These calculated values have been blurred a little, so none is exact

Calculations on W interstitial, q = +6 in HfO2 (polar orthorhombic) with approximate r2SCAN yield a kinetic barrier to long-range diffusion (along [0 0 1]) of 2.45 eV.